Estimated by a model fitted to DFT

- CsCl-type LiTl(110)/orthorhombic Sc2Te3(001) junction: surrogate r2SCAN+rVV10 (remark: this method failed a lab check: work of separation) ideal work of separation (W_sep) 0.82 J/m^2
- I4/mcm Zr2Ni(110) on Fm-3m Co(100): surrogate r2SCAN+rVV10 ideal work of separation (W_sep) 4.28 J/m^2
- hexagonal Zn(0001)/cubic MgTe2(100) junction: surrogate r2SCAN+rVV10 (remark: this method failed a lab check: work of separation) ideal work of separation (W_sep) 0.48 J/m^2
- cubic DyH2(110)/C15 YNi2(111) junction: surrogate r2SCAN+rVV10 ideal work of separation (W_sep) 2.17 J/m^2
- P21/m TaSe3(001) on Fd-3m Ge(111): surrogate r2SCAN+rVV10 (remark: this method failed a lab check: work of separation) ideal work of separation (W_sep) 0.96 J/m^2
- 413 MAX phase AlTi4N3(0001)/orthorhombic NiGe(011) junction: surrogate r2SCAN+rVV10 ideal work of separation (W_sep) 3.74 J/m^2
- tetragonal Sn(100)/rhombohedral RbSmO2(0001) junction: surrogate r2SCAN+rVV10 (remark: this method failed a lab check: work of separation) ideal work of separation (W_sep) 0.33 J/m^2
- orthorhombic Cu3Sn(100)/4H SiC(10-10) junction: surrogate r2SCAN+rVV10 (remark: this method failed a lab check: work of separation) ideal work of separation (W_sep) 2.38 J/m^2
- D03 Fe3Si(110)/tetragonal BaCu2O2(100) junction: surrogate r2SCAN+rVV10 (remark: this method failed a lab check: work of separation) ideal work of separation (W_sep) 1.58 J/m^2
- rhombohedral IrF3(0001)/rhombohedral GaF3(0001) junction: surrogate r2SCAN+rVV10 ideal work of separation (W_sep) 2.89 J/m^2
- orthorhombic Pd3Te2(010)/orthorhombic LaInO3(100) junction: surrogate r2SCAN+rVV10 (remark: this method failed a lab check: work of separation) ideal work of separation (W_sep) 1.05 J/m^2
- Fm-3m Fe3Al(110) on Fm-3m Al(100): surrogate r2SCAN+rVV10 ideal work of separation (W_sep) 3.24 J/m^2
- rhombohedral MoS2(0001)/orthorhombic Bi2TeO5(100) junction: surrogate r2SCAN+rVV10 ideal work of separation (W_sep) 0.35 J/m^2
- pyrochlore Bi2Ru2O7(111)/C15 LuIr2(100) junction: surrogate r2SCAN+rVV10 ideal work of separation (W_sep) 3.11 J/m^2
- Pnma SrCaGe(001) on Pnma Sr2Si(010): surrogate r2SCAN+rVV10 ideal work of separation (W_sep) 1.03 J/m^2
- rhombohedral RbLuO2(10-14)/rhombohedral NaTmS2(0001) junction: surrogate r2SCAN+rVV10 ideal work of separation (W_sep) 0.78 J/m^2
- trigonal Ti6O(0001)/antifluorite Rh2P(111) junction: surrogate r2SCAN+rVV10 ideal work of separation (W_sep) 4.44 J/m^2
- hexagonal BaAg5(0001)/hexagonal V2AlC(0001) junction: surrogate r2SCAN+rVV10 ideal work of separation (W_sep) 3.08 J/m^2
- orthorhombic Pt2Ge3(100)/cubic RbH(110) junction: surrogate r2SCAN+rVV10 (remark: this method failed a lab check: work of separation) ideal work of separation (W_sep) 1.28 J/m^2
- Pca21 CoAsS(010) on I41/amd TiO2(112): surrogate r2SCAN+rVV10 ideal work of separation (W_sep) 0.95 J/m^2
- Fm-3m Au(111) on P4/nmm LaOF(100): surrogate r2SCAN+rVV10 (remark: this method failed a lab check: work of separation) ideal work of separation (W_sep) 0.72 J/m^2
- cubic FeNi3(111)/orthorhombic Si2N2O(100) junction: surrogate r2SCAN+rVV10 (remark: this method failed a lab check: work of separation) ideal work of separation (W_sep) 2.27 J/m^2
- Fm-3m Co(111) on P21/c ZrO2(110): surrogate r2SCAN+rVV10 (remark: this method failed a lab check: work of separation) ideal work of separation (W_sep) 1.26 J/m^2
- hexagonal Co(0001)/CrB-type NiB(010) junction: surrogate r2SCAN+rVV10 ideal work of separation (W_sep) 3.7 J/m^2
- CsCl-type SmRh(110)/zircon-type ZrSiO4(110) junction: surrogate r2SCAN+rVV10 (remark: this method failed a lab check: work of separation) ideal work of separation (W_sep) 1.68 J/m^2
- Ca(001) on B-ended NbB2(0001) (aluminium diboride structure): surrogate r2SCAN+rVV10 (remark: this method has passed no lab check, and failed one on pairs that react) separation work 3.08 J/m^2
- P42/mnm IrO2(110) on P63/mmc Os(10-10): surrogate r2SCAN+rVV10 ideal work of separation (W_sep) 3.01 J/m^2
- NiSi(210)/TiAl(101) interface: surrogate r2SCAN+rVV10 (remark: this method has passed no lab check, and failed one on pairs that react) separation work 3.34 J/m^2
- hcp Er(10-10)/rhombohedral LaAlO3(01-12) junction: surrogate r2SCAN+rVV10 (remark: this method failed a lab check: work of separation) ideal work of separation (W_sep) 2.13 J/m^2
- Cd(0001) on Mo2C(111) (ζ-Fe2N structure): surrogate r2SCAN+rVV10 (remark: this method has passed no lab check, and failed one on pairs that react) separation work 2.21 J/m^2
- B-terminated Mo2B(001)/V(110) interface: surrogate r2SCAN+rVV10 (remark: this method has passed no lab check, and failed one on pairs that react) separation work 5.67 J/m^2
- hexagonal Pd2Ge(10-10)/SiC(100) [F-43m] junction: surrogate r2SCAN+rVV10 (remark: this method failed a lab check: work of separation) ideal work of separation (W_sep) 4.17 J/m^2